monoclinic GdLiNa2Br6 in C2 by ML-r²SCAN+rVV10 -> estimated bandgap 3.4 eV
Fm-3m LaBi(100)/Fd-3m ZnAl2O4(100) stack by ML-r²SCAN+rVV10 (remark: this method failed a lab check) -> work of separation per unit area 1.8 J/m^2
P4/nmm SrHCl(001)/P-3m1 ZrS2(0001) heterojunction by ML-r²SCAN+rVV10 with HSE06 band edges -> hole barrier from the film into the substrate 0.0 eV
orthorhombic Tl4AuRb in Pmma by ML-r2SCAN meta-GGA -> intraband plasma frequency 3.5 eV